Estimated by a model fitted to DFT

K(110) on MgTiO3(0001) (ilmenite structure) by ML-r2SCAN+rVV10 (remark: this method failed a lab check: a work of adhesion's change between two substrates) -> work of separation 1.04 J/m²
cubic Ir(100) on top of tetragonal MnGa(001) by ML-r2SCAN+rVV10 -> work of separation 6.58 J/m²
Fm-3m YB12(111) on P-3m1 La2O2Se(0001) by ML-r2SCAN+rVV10 (remark: this method failed a lab check: work of separation) -> work of separation 1.61 J/m²
hexagonal CaAgAs(10$\bar{1}$0) on top of trigonal MgAl$_{2}$C$_{2}$(0001) by ML-r2SCAN+rVV10 -> work of separation 1.29 J/m²
A15 Nb$_{3}$Au(100) on top of orthorhombic NiSi(001) by ML-r2SCAN+rVV10 -> work of separation 4.5 J/m²
Pnma GdScO3(100) on Pnma CaSnO3(001) by ML-r2SCAN+rVV10 -> work of separation 3.04 J/m²
rhombohedral B(11$\bar{2}$0) on top of orthorhombic BeSiN$_{2}$(010) by ML-r2SCAN+rVV10 -> work of separation 2.96 J/m²
orthorhombic K$_{2}$Se$_{3}$(010) on top of hexagonal MgTe(11$\bar{2}$0) by ML-r2SCAN+rVV10 -> work of separation 0.51 J/m²
hexagonal Zr$_{5}$Si$_{3}$(0001) on top of monoclinic Ni$_{3}$Sn$_{4}$(20$\bar{1}$) by ML-r2SCAN+rVV10 -> work of separation 3.05 J/m²
hcp Tl(10$\bar{1}$0) on top of tetragonal TiAl(110) by ML-r2SCAN+rVV10 -> work of separation 1.59 J/m²
cubic HfPdSn(100) on top of cubic Ge(100) by ML-r2SCAN+rVV10 -> work of separation 2.13 J/m²
hexagonal Nb$_{4}$AlC$_{3}$(0001) on top of tetragonal MoSi$_{2}$(101) by ML-r2SCAN+rVV10 -> work of separation 4.3 J/m²